Surrogate-model predictions

CoGe (001)/Mn₂Au (001) / estimated r2SCAN+rVV10 / ideal work of separation (W_sep): 3.72 J/m2
Mo (110)/LaZn (110) / estimated r2SCAN+rVV10 / ideal work of separation (W_sep): 3.05 J/m2
YbIn (111)/Zr₃AlN (010) / estimated r2SCAN+rVV10 / ideal work of separation (W_sep): 2.93 J/m2
WSi₂ (001)/KCl (100) / estimated r2SCAN+rVV10 (remark: this method failed a lab check: work of separation) / ideal work of separation (W_sep): 0.28 J/m2